compound & space group & theory & remark & result \\
\hline
Zn3Nb/amorphous HfO2 stack & - & ML-r2SCAN meta-GGA & a learned potential made the glass & ideal work of separation with unrelaxed surfaces 1.2 J/m^2 \\
hexagonal Sr3AsN & P63/mmc, #194 & ML-HSE06 hybrid DFT & - & estimated Eg 1.4 eV \\
tetragonal AgIn5Se8 (001)/tetragonal Cu2CdGeSe4 (001) interface & - & ML-r2SCAN+rVV10 & this method failed a lab check & W_sep 0.7 J/m^2 \\
Ga (010)/rock salt-structured KCl (001) & - & ML-r2SCAN+rVV10 & this method failed a lab check & W_sep 0.2 J/m^2 \\